Task: estimate the ML-r2SCAN+D3 result for amorphous Ge11Ga6Te83 (remark: a learned potential made the glass).
Answer: formation energy 0.04 eV per atom

Task: estimate the ML-DFT (r2SCAN) result for tetragonal La<sub>7</sub>O<sub>8</sub>F<sub>5</sub> (I-4m2, no. 119).
Answer: G 42.3 GPa

Q: What does ML-DFT (r2SCAN) give for a (201)-oriented surface of orthorhombic W<sub>2</sub>Au (Cmme, no. 67)?
A: The surface formation energy is 2.42 J m-2.

Q: What does an ML model of a learned potential give for amorphous Si<sub>23.8</sub>Al<sub>10.4</sub>Ti<sub>3</sub>O<sub>50.3</sub>N<sub>12.6</sub>?
A: The mass density ρ<sub>m</sub> is 2.60 g/cm³.

Q: What does ML-r2SCAN, from the Fermi surface give for BaRu2Zn9 (P4/nmm)?
A: The average Drude plasma frequency is 3.24 eV.

Task: estimate the ML-DFT (r2SCAN) result for tetragonal Zr<sub>51</sub>Zn<sub>9</sub>In<sub>3</sub>Ir<sub>17</sub> (I-4m2, no. 119).
Answer: bulk modulus 136 GPa

Q: What does an ML model of the study of adsorption in HSE06+D4 (starting from r2SCAN's structures) give for the (01-18) surface of ZrFe4Al2 (R-3m)?
A: The ΔE<sub>ads</sub>(COOH) at the HSE06-D4 level is -2.48 eV.

Q: What does ML-r2SCAN+rVV10 give for a (001)-oriented surface of triclinic Cs<sub>3</sub>Ag<sub>6</sub>As<sub>3</sub>Se<sub>3</sub>S<sub>10</sub> (P-1, no. 2)?
A: The ionization potential is 4.51 eV.

Q: What does ML-DFT (r2SCAN) give for non-crystalline Hf0.58Zr0.25Sc0.17Ox (remark: a learned potential made the glass)?
A: The static dielectric constant ε<sub>0</sub> is 20.8.

Q: What does ML-r2SCAN+rVV10 give for orthorhombic Cd<sub>2</sub>I<sub>3</sub>H (Pmm2, no. 25)?
A: The hole mass is 0.96 m₀.

Task: estimate the ML-DFT (r2SCAN) result for a stack with a mixed oxide of actinium (50%) and molybdenum (50%) between amorphous SiO<sub>2</sub> and amorphous HfO<sub>2</sub> (remark: a learned potential made the glass; this method failed a lab check; the HfO2 is largely crystalline).
Answer: Vth change -0.459 V

Q: What does ML-RPBE give for a (112)-oriented surface of tetragonal NaRhGe (P4/nmm, no. 129)?
A: The ΔE<sub>ads</sub>(CH<sub>3</sub>) at the RPBE level is 0.79 eV.

Q: What does ML-DFT (r2SCAN) give for Fe and V on each other's sites in VFe (Pmma) (charge: 0)?
A: The antisite pair formation energy (nearby sites) is 0.40 eV.

Q: What does ML-DD-RSH-CAM with spin-orbit coupling give for tetragonal KLaIn<sub>4</sub>I<sub>8</sub> (I-4, no. 82)?
A: The predicted energy band gap is 2.97 eV.

Q: What does ML-hybrid DFT (HSE06) give for Cs2TePbS (P-3)?
A: The predicted energy band gap is 2.03 eV.

Task: estimate the ML-r2SCAN+rVV10 result for rhombohedral RbSbO<sub>3</sub> (R-3, no. 148).
Answer: formation energy from the elements -1.80 eV per atom